Output of a DFT surrogate.

Calculations on Sr₆Ag₂O [P2₁/c, no. 14] with ML-DFT (r2SCAN) yield an energy of formation of -0.71 eV per atom.
Calculations on BaCaPt₂(0001) surface [P6̄m2, no. 187] with ML-RPBE yield an adsorption energy of COOH by RPBE of -1.43 eV.
Calculations on the largely disordered CaCd–HfO₂ interface, with 2 interfacial O atoms per nm² with ML-DFT (r2SCAN) (remark: a learned potential made the glass; this method failed a lab check) yield an effective work function of 3.43 eV.
With ML-r2SCAN+rVV10, we obtain for amorphous 72.6ZnO·22.1ZrO₂·5.3Y₂O₃ (remark: a learned potential made the glass) a formation energy of -2.37 eV/atom.
With ML-DFT (r2SCAN), we obtain for Eu₂MnSbO₇(101) surface [Imma, no. 74] a work function of 4.84 eV.
Calculations on CoNi₄Rh₆Be₄Al [P4/mmm, no. 123] with ML-DFT (r2SCAN) yield a predicted band gap of 0.00 eV.
With ML-r2SCAN with HSE06 band edges, we obtain for an arsenic substitutional on selenium (As_Se) in CaZnSe₂ [Pmn2₁, no. 31] (in the growth that favours it most) (remark: further charges may be stable) a formation energy with Fermi level in mid gap of 0.82 eV.
With ML-DFT (r2SCAN), we obtain for the dilute limit of V doping in Pt (platinum) [Pm3̄n, no. 223] a heat of solution from its element of -2.62 eV.
With ML-DFT (r2SCAN), we obtain for LiN₃·H₂O [P6₃/mcm, no. 193] a hole mass of 2.61 m_e.
Calculations on amorphous Al70Ti20Si10 oxide with ML-r2SCAN+rVV10 (remark: a learned potential made the glass) yield a density of 3.26 g/cm³.
With ML-r2SCAN+rVV10 with HSE06 band edges, we obtain for P63/mcm Zr5Al3C(10-10) on Imma Zn2SnO4(100) [spinel (110)] (remark: this method failed a lab check) an electron barrier of -0.25 eV.
With ML-DFT (r2SCAN), we obtain for ZnHf₂Zr₃Ta₂O₁₆(010) surface [P1, no. 1] a surface energy of 1.35 J/m².
With ML-DFT (r2SCAN), we obtain for Li₆Co₆Sb₆Pd₁₇ [I4/mmm, no. 139] a resistivity at 300 K of 24.5 μΩ cm.
Calculations on monolayer InSe on V(110) with ML-r2SCAN+rVV10 yield a unrelaxed work of separation of 4.69 J/m².
With ML-r2SCAN with HSE06 band edges, we obtain for a boron substitutional on silicon (B_Si) in langasite-type Ca₃Al₃NbSi₂O₁₄ (in the growth that favours it most) (remark: further charges may be stable) a formation energy with Fermi level in mid gap of 0.63 eV.
Calculations on Rb2LiAsBr6 [R3] with ML-r2SCAN+rVV10 yield a predicted band gap of 3.06 eV.
Calculations on a magnesium substitutional on lutetium (Mg_Lu) in LuNbO₄ (lutetium niobate) [C2/c, no. 15] with ML-hybrid DFT (HSE06) (remark: further charges may be stable) yield a transition level above valence band (0/-1) of 0.60 eV.
Calculations on Sc₃HfAl₈ [P3m1, no. 156] with ML-DFT (r2SCAN) yield a plasma frequency of 3.07 eV.
With ML-r2SCAN+U, we obtain for ZnGa2NbO6 [C2/c] a hole mass of 7.1 m_e.
Calculations on Hf₂Ti₄In₂N(100) surface [F4̄3m, no. 216] with ML-DFT (r2SCAN) yield a surface energy of 1.73 J/m².
With ML-DFT-PBEsol, we obtain for Sr₂Mg₁₆In [Cm, no. 8] a shear modulus of 21.5 GPa.
With ML-r2SCAN with HSE06's shift, we obtain for amorphous 69.6TiO₂·10.5La₂O₃·19.9GeO₂ (remark: a learned potential made the glass; this method failed a lab check) a predicted Tauc gap of 4.26 eV.
With ML-DFT (r2SCAN), we obtain for the (001) surface of Cu3Zn [Pmmn] a work function of 4.58 eV.
Calculations on the crystalline TaZrC₂–ZrO₂ interface with ML-DFT (r2SCAN) (remark: a learned potential made the glass) yield a unrelaxed work of separation of 2.06 J/m².
With ML-r2SCAN, quasi-harmonic to first order, we obtain for Fe4Si23 [Pm-3n] a mean linear thermal expansion at 300 K by r2SCAN of 6.2 10⁻⁶/K.
With ML-DFT (r2SCAN), we obtain for CuIr₆PdRu₅Pt₆Rh₅ [Immm, no. 71] a plasma frequency of 4.89 eV.
Calculations on Mn₂V₂O₇ (manganese pyrovanadate) [C2/c, no. 15] with ML-r2SCAN+U and HSE06 yield a static permittivity of 10.8.
With ML-DFT (r2SCAN), we obtain for CaY₂S₂F₄ [I4/mmm, no. 139] a mean electron mass of 0.52 electron masses.
With ML-HSE06 + SOC, we obtain for AlAs/GaAs₁₋ₓPₓ (x = 0.5) (substrate: GaAs(001)) (remark: this method failed a lab check) an electron barrier from the first layer into the second of 0.18 eV.
Calculations on the PtP₂(100)/MgAl₂C₂(101̄1) heterojunction with ML-r2SCAN+rVV10 with HSE06 band edges yield a valence offset (film less substrate) of 0.05 eV.
With ML-DFT (r2SCAN), we obtain for amorphous Si42La42Ta16 oxide (remark: a learned potential made the glass) a predicted gap with tail states of 4.30 eV.
With an ML model of a learned potential, we obtain for amorphous Ga₁₀Ge₂₇Si₂₅S₃₈ a density of 3.24 g/cm³.